Learned estimates of DFT results (not first-principles results).

[ML-r²SCAN] amorphous Ta–Ca–Sr alloy (72 at.% Ta, 18 at.% Ca and 10 at.% Sr) (remark: a learned potential made the glass): mass density = 9.71 g/cm3
[ML-r2SCAN+rVV10] a-SiWON (34.1 at.% Si, 4.6 at.% W, 19.6 at.% O and 41.7 at.% N) (remark: a learned potential made the glass): mass density = 3.77 g/cm3